# Machine-learning estimates (not calculations)

When Rh<sub>2</sub>WO<sub>7</sub> in P2<sub>1</sub>, #4 is calculated with ML-hybrid DFT (HSE06), the predicted energy band gap is 0.20 eV.

When Cs2NaLuBr6 in P-1 is calculated with ML-hybrid DFT (HSE06), the predicted energy band gap is 5.61 eV.

We ran ML-hybrid DFT (HSE06) on MgGa<sub>2</sub>SiN<sub>4</sub> in Pmn2<sub>1</sub>, #31 and found that its predicted energy band gap is 4.43 eV.

We ran ML-hybrid DFT (HSE06) on Cu<sub>2</sub>CdSiTe<sub>4</sub> in Pna2<sub>1</sub>, #33 and found that its predicted energy band gap is 1.49 eV.

We ran ML-hybrid DFT (HSE06) on LaSi<sub>2</sub>O<sub>5</sub> in Pnma, #62 and found that its predicted energy band gap is 3.34 eV.

When Sn6H13Br3O9S2 in P-1 is calculated with ML-hybrid DFT (HSE06), the predicted energy band gap is 3.49 eV.

We ran ML-hybrid DFT (HSE06) on NaGeCSF7 in P21/c and found that its predicted energy band gap is 5.91 eV.

We ran ML-DD-r2SCANH with spin-orbit coupling on Hg2Sn2SbP3 in C2, no. 5 and found that its predicted energy band gap is 0.12 eV.